Estimated by a model fitted to DFT

When the Cd_C-P_C associate in 4H-silicon carbide is calculated with estimated HSE06 (remark: shallow levels aren't counted), the (2+/1+) double donor level above the valence band is 0.41 eV.
When Hf on Al's site next to W on Al's site in α-Al2O3 in R-3c is calculated with estimated HSE06 (remark: shallow levels aren't counted), the (3+/2+) triple donor level above the valence band is 2.84 eV.
When Si on N's site next to Te on N's site in β-Si3N4 in P63/m is calculated with estimated HSE06 (remark: shallow levels aren't counted), the (0/2−) transition level above the valence band is 4.95 eV.
When Si on Zr's site next to Zn on Zr's site in HfZrO4 in Pc (an ordered alloy) is calculated with ML-estimated HSE06 (remark: shallow levels aren't counted), the (2−/4−) transition level above the valence band is 5.34 eV.
We ran estimated HSE06 on the Cl_S-Coᵢ associate in 2H-molybdenum disulfide in P6₃/mmc (remark: shallow levels aren't counted) and found that its (1+/0) donor level above the valence band is 0.94 eV.
We ran ML-estimated HSE06 on Cl on O's site next to W on Si's site in Si2N2O in Cmc21 (remark: shallow levels aren't counted) and found that its (1+/0) donor level above the valence band is 4.22 eV.
We ran ML-predicted HSE06 on the P_O-Zn_Si associate in alpha-quartz silica in P3₂21 (remark: shallow levels aren't counted) and found that its (3+/2+) triple donor level above the valence band is 1.37 eV.
We ran estimated HSE06 on O on C's site next to interstitial K in C in Fd-3m (remark: shallow levels aren't counted) and found that its (1+/0) donor level above the valence band is 2.34 eV.